Pt6Ga8Al(0001) slab (R-3, no. 148) by ML-r²SCAN => work function 4.54 eV
CaSi6Ru3Rh2(110) slab (Cm, no. 8) by ML-r²SCAN => work function 4.11 eV
Cu2ZnSb (Fm-3m), (310) surface by ML-r2SCAN+rVV10 => work function 4.58 eV
Y5Ge2C2(100) slab (Pbam, no. 55) by ML-r²SCAN => work function 2.97 eV
TiMn4Ga8(001) slab (I4/mmm, no. 139) by ML-r²SCAN => work function 4.17 eV
Ag4Cd (I4/m), (001) surface by ML-r²SCAN => work function 4.09 eV
RbCo16Sn2(170) slab (Cmcm, no. 63) by ML-r²SCAN => work function 3.52 eV
NdSc4O (Pmm2), (001) surface by ML-r²SCAN => work function 3.01 eV